{"formula": "K3Y2ScS6", "sg": "C2", "case": "K on Sc's site", "xc": "ML-r2SCAN+rVV10 with HSE06 band edges", "remark": "further charges may be stable", "charge-state transition level (1-/0) referenced to the VBM [eV]": 0.62}
{"formula": "BaSiO3", "sg": "P212121", "case": "F on O's site", "xc": "ML-DFT-HSE06", "remark": "further charges may be stable", "charge-state transition level (1-/0) referenced to the VBM [eV]": 5.10}
{"formula": "tetragonal BeCdSn₂As₄", "sg": "No. 82", "case": "Li_Cd", "xc": "ML-DD-RSH-CAM", "remark": "further charges may be stable", "charge-state transition level (1-/0) referenced to the VBM [eV]": 0.00}
{"formula": "Ru2Ge3", "sg": "Pbcn", "case": "Al on Ge's site", "xc": "ML-DFT-HSE06", "remark": "further charges may be stable", "charge-state transition level (1-/0) referenced to the VBM [eV]": 0.00}
{"formula": "Li2Mg2(SO4)3", "sg": "Pbcn", "case": "C on O's site", "xc": "ML-r2SCAN with HSE06 band edges", "remark": "further charges may be stable", "charge-state transition level (1-/0) referenced to the VBM [eV]": 4.83}
{"formula": "Zn2SnO4", "sg": "P4122", "case": "Li on Zn's site", "xc": "ML-DD-RSH-CAM", "remark": "further charges may be stable", "charge-state transition level (1-/0) referenced to the VBM [eV]": 1.90}
{"formula": "triclinic C₄H₆ClLiO₆", "sg": "No. 2", "case": "N_O", "xc": "ML-r2SCAN with HSE06 band edges", "remark": "further charges may be stable", "charge-state transition level (1-/0) referenced to the VBM [eV]": 3.27}
{"formula": "cubic Ca₃GeO", "sg": "No. 221", "case": "V_Ca", "xc": "ML-r2SCAN with HSE06 band edges", "remark": "further charges may be stable", "charge-state transition level (1-/0) referenced to the VBM [eV]": 0.00}
{"formula": "tetragonal BeGeN₂", "sg": "No. 122", "case": "V_N", "xc": "ML-DFT-HSE06", "remark": "further charges may be stable", "charge-state transition level (1-/0) referenced to the VBM [eV]": 3.79}
{"formula": "hexagonal MgTe", "sg": "No. 194", "case": "Cr_Mg", "xc": "ML-r2SCAN+rVV10 with HSE06 band edges", "remark": "further charges may be stable", "charge-state transition level (1-/0) referenced to the VBM [eV]": 1.17}
{"formula": "rhombohedral CdSnF₆", "sg": "No. 148", "case": "Al_Cd", "xc": "ML-r2SCAN with HSE06 band edges", "remark": "further charges may be stable", "charge-state transition level (1-/0) referenced to the VBM [eV]": 5.82}
{"formula": "monoclinic Ba₂Fe₂S₂Se₃", "sg": "No. 12", "case": "Ba_Fe", "xc": "ML-DFT-HSE06", "remark": "further charges may be stable", "charge-state transition level (1-/0) referenced to the VBM [eV]": 0.76}